These calculated values have been blurred a little, so none is exact

| crystal | space group | case | theory | remark | result |
|---|---|---|---|---|---|
| rutile GeO2 | P42/mnm | N on O's site next to interstitial H | approximate HSE06 | - | pair binding energy (N_O⁰ + Hᵢ⁺¹ → (N_O-Hᵢ)⁺¹, positive means attraction) 0.3 eV |
| wurtzite BeO | No. 186 | migration of the Hf interstitial, +2 charge state | approximate r²SCAN | - | energy barrier for migration within the (0 0 1) plane 2.09 eV |
| HfZrO4 | Pc | F on O's site next to Ta on Hf's site, an ordered alloy | approximate HSE06 | - | pair binding energy (Fermi level at the host's own trapped hole's level, positive means attraction) -0.52 eV |
| zinc-blende GaAs | F-43m | B on Ga's site next to a vacancy of Ga | approximate HSE06 | B_Ga–v_Ga can rearrange into a lower defect; v_Ga can rearrange into a lower defect | pair binding energy (B_Ga⁰ + V_Ga⁻² → (B_Ga-V_Ga)⁻², positive means attraction) 0.03 eV |
| c-Si | - | substitutional Ge paired with the Cl interstitial | approximate HSE06 | - | (+1/0) CTL below the CBM 0.47 eV |
| hexagonal La₂O₃ | No. 164 | migration of the Pt interstitial, +2 charge state | approximate r²SCAN | - | energy barrier for migration within the (0 0 1) plane 1.66 eV |
| 4H-SiC | P63mc | Be on Si's site next to Ge on Si's site | approximate HSE06 | - | pair binding energy (Be_Si⁻² + Ge_Si⁰ → (Be_Si-Ge_Si)⁻², positive means attraction) -0.19 eV |
| 2H-AlN | - | Al-site Y paired with Al-site Zr | approximate HSE06 | - | pair binding energy (Fermi level at the valence band maximum, positive means attraction) -0.51 eV |
| monoclinic HfO₂ | No. 14 | vacancy-assisted diffusion of substitutional S on O sites, neutral | approximate r²SCAN | - | energy barrier for migration within the (1 0 0) plane 2.72 eV |
| zinc-blende CdTe | No. 216 | migration of the C interstitial, neutral, unpaired electrons: 2 | approximate r²SCAN | If the spin changes on the way, to 0 unpaired electrons, the barrier in r2SCAN could be as low as 0.78 eV; If the spin changes on the way, to 0 unpaired electrons, the barrier in HSE06 could be as low as 0.80 eV | barrier to long-range migration in three dimensions 1.13 eV |
| 2H-WSe₂ | - | tungsten divacancy | approximate HSE06 | v_W–v_W(-3) may not be converged | pair binding energy (V_W⁻² + V_W⁻¹ → (V_W-V_W)⁻³, positive means attraction) 1.91 eV |
| β-Si₃N₄ | No. 176 | Si-site vacancy paired with the H interstitial | approximate HSE06 | the host may rearrange around v_Si–H_i(-1) | (−1/−3) CTL above the VBM 2.54 eV |
| zinc-blende InP | No. 216 | P on the In site paired with In-site Zn | approximate HSE06 | - | pair binding energy (P_In⁺¹ + Zn_In⁻¹ → (P_In-Zn_In)⁰, positive means attraction) 0.06 eV |
| α-Ge | - | vacancy paired with the H interstitial | approximate HSE06 | - | pair binding energy (V_Ge⁻¹ + Hᵢ⁺¹ → (V_Ge-Hᵢ)⁰, positive means attraction) 1.78 eV |
| θ-Al₂O₃ | No. 12 | migration of the Ru interstitial, +1 charge state, unpaired electrons: 1 | approximate r²SCAN | - | migration energy (Em) parallel to [0 1 0] 0.06 eV |
| hexagonal BN | - | N-site O paired with a B-site vacancy | approximate HSE06 | v_B(-3) may not be converged; v_B can rearrange into a lower defect | pair binding energy (O_N⁺¹ + V_B⁻³ → (O_N-V_B)⁻², positive means attraction) 6.26 eV |